compound & symmetry & method & remark & result \\
\hline
Au(111) on TiSi-ended Ti5Si3(0001) (Mn5Si3 structure) & - & ML-r2SCAN+rVV10 & this method failed a lab check & interface separation energy 2.93 J m-2 \\
tetragonal Al$_4$CrCsGe$_5$Li$_4$O$_{20}$ & P$\bar{4}$ & ML-HSE06 hybrid DFT & - & ε$_s$ 6.40 \\
orthorhombic BPt$_2$Y & Ima2 & ML-r2SCAN meta-GGA & - & predicted energy gap 0.00 eV \\
monoclinic CsK$_3$Se$_6$Sn$_2$ & C2/m & ML-HSE06 hybrid DFT & - & electronic part of the relative permittivity (ε$_{el}$) 4.42 \\